These calculated values have been blurred a little, so none is exact

HfO2 (Pca21), C replacing an O atom
functional: approximate HSE06
remark: the host may rearrange around C_O(+4)
transition level above valence band (+4/+3): 2.96 eV

α-Al2O3, nearest-neighbour pair of an interstitial Cu atom and C on the O sublattice
functional: approximate HSE06
remark: C_O–Cu_i(+5) can rearrange into a lower defect; C_O–Cu_i(+5) may not be converged; C_O–Cu_i(+4) may not be converged; the host may rearrange around C_O–Cu_i(+5); a level of C_O–Cu_i may be missing
location of ε(+5/+4) above the valence band edge: 1.18 eV